Estimated by a model fitted to DFT

According to estimated DFT-HSE06, Sb on Ge's site next to Sc on Ge's site in alpha-quartz GeO2 (space group P3121) (remark: shallow levels aren't counted) has a transition level above valence band (0/-1) of 5.35 eV. At the ML-estimated DFT-HSE06 level, B(Si)-Liᵢ in 4H-SiC shows a binding energy (positive if they attract) (Fermi level at the valence band's top) of 0.99 eV.